# Estimates from a network trained on simulations for real and hypothetical materials (not first-principles results)

Calculations on NaPdPaTe$_{3}$ (space group Pm, monoclinic) with ML-r2SCAN+rVV10 yield a mean electron mass of 13 electron masses.